At the ML-r2SCAN with HSE06's shift level, amorphous As14La9Te56S21 (remark: a learned potential made the glass; this method failed a lab check) shows a predicted Tauc band gap of 0.79 eV.
According to ML-r2SCAN with HSE06's shift, amorphous Hf52Fe48 oxide (remark: a learned potential made the glass; this method failed a lab check) has a predicted Tauc band gap of 4.17 eV.
According to ML-r2SCAN with HSE06's shift, amorphous Zr57Hf43 oxynitride with 25% N (remark: a learned potential made the glass; this method failed a lab check) has a predicted Tauc band gap of 3.56 eV.
At the ML-r2SCAN with HSE06's shift level, amorphous 75.4La$_{2}$O$_{3}$·24.6SiO$_{2}$ (remark: a learned potential made the glass; this method failed a lab check) shows a predicted Tauc band gap of 5.14 eV.
According to ML-r2SCAN with HSE06's shift, amorphous As53B47 oxynitride with 60% N (remark: a learned potential made the glass; this method failed a lab check) has a predicted Tauc band gap of 3.30 eV.
At the ML-r2SCAN with HSE06's shift level, a-Ge$_{48}$As$_{17}$Te$_{35}$ (remark: a learned potential made the glass; this method failed a lab check) shows a predicted Tauc band gap of 0.37 eV.
At the ML-r2SCAN with HSE06's shift level, amorphous Ta46Hf46Ba8 oxide (remark: a learned potential made the glass; this method failed a lab check) shows a predicted Tauc band gap of 4.91 eV.
According to ML-r2SCAN with HSE06's shift, a-Si$_{27}$Se$_{27}$S$_{46}$ (remark: a learned potential made the glass; this method failed a lab check) has a predicted Tauc band gap of 2.72 eV.
At the ML-r2SCAN with HSE06's shift level, amorphous 38.9Ta$_{2}$O$_{5}$·33.3ZrO$_{2}$·27.8HfO$_{2}$ (remark: a learned potential made the glass; this method failed a lab check) shows a predicted Tauc band gap of 4.78 eV.
At the ML-r2SCAN with HSE06's shift level, a-Ga$_{37}$S$_{63}$ (remark: a learned potential made the glass; this method failed a lab check) shows a predicted Tauc band gap of 2.56 eV.
According to ML-r2SCAN with HSE06's shift, amorphous Mn75B15Mg10 oxide (remark: a learned potential made the glass; this method failed a lab check) has a predicted Tauc band gap of 3.68 eV.
At the ML-r2SCAN with HSE06's shift level, amorphous 49.4HfO$_{2}$·17.6Lu$_{2}$O$_{3}$·32.9WO$_{3}$ (remark: a learned potential made the glass; this method failed a lab check) shows a predicted Tauc band gap of 4.25 eV.
At the ML-r2SCAN with HSE06's shift level, a-Sb$_{26}$Te$_{27}$Se$_{47}$ (remark: a learned potential made the glass; this method failed a lab check) shows a predicted Tauc band gap of 0.86 eV.
According to ML-r2SCAN with HSE06's shift, a-Al$_{0.57}$Sc$_{0.35}$Zr$_{0.08}$O$_{0.616}$N$_{0.616}$ (remark: a learned potential made the glass; this method failed a lab check) has a predicted Tauc band gap of 3.81 eV.
According to ML-r2SCAN with HSE06's shift, a-Al$_{45}$In$_{14}$Te$_{41}$ (remark: a learned potential made the glass; this method failed a lab check) has a predicted Tauc band gap of 1.27 eV.
According to ML-r2SCAN with HSE06's shift, amorphous 61HfO$_{2}$·15.6Bi$_{2}$O$_{3}$·14.3Al$_{2}$O$_{3}$·9.1ZrO$_{2}$ (remark: a learned potential made the glass; this method failed a lab check) has a predicted Tauc band gap of 4.09 eV.
At the ML-r2SCAN with HSE06's shift level, amorphous Ti63Nb25La12 oxide (remark: a learned potential made the glass; this method failed a lab check) shows a predicted Tauc band gap of 4.12 eV.
According to ML-r2SCAN with HSE06's shift, amorphous 76.5TiO$_{2}$·14.2B$_{2}$O$_{3}$·9.3La$_{2}$O$_{3}$ (remark: a learned potential made the glass; this method failed a lab check) has a predicted Tauc band gap of 4.18 eV.
At the ML-r2SCAN with HSE06's shift level, amorphous Ge46Sn37Te17 (remark: a learned potential made the glass; this method failed a lab check) shows a predicted Tauc band gap of 0.27 eV.
According to ML-r2SCAN with HSE06's shift, amorphous 70.9Al$_{2}$O$_{3}$·29.1HfO$_{2}$ (remark: a learned potential made the glass; this method failed a lab check) has a predicted Tauc band gap of 5.94 eV.
According to ML-r2SCAN with HSE06's shift, amorphous 46Lu$_{2}$O$_{3}$·54HfO$_{2}$ (remark: a learned potential made the glass; this method failed a lab check) has a predicted Tauc band gap of 5.38 eV.
At the ML-r2SCAN with HSE06's shift level, amorphous Si61B21Bi18 oxide (remark: a learned potential made the glass; this method failed a lab check) shows a predicted Tauc band gap of 4.98 eV.
At the ML-r2SCAN with HSE06's shift level, amorphous Te79Ti21 oxide (remark: a learned potential made the glass; this method failed a lab check) shows a predicted Tauc band gap of 3.53 eV.
According to ML-r2SCAN with HSE06's shift, amorphous 36Nb$_{2}$O$_{5}$·34.5TiO$_{2}$·21.6TeO$_{2}$·7.9Ta$_{2}$O$_{5}$ (remark: a learned potential made the glass; this method failed a lab check) has a predicted Tauc band gap of 3.96 eV.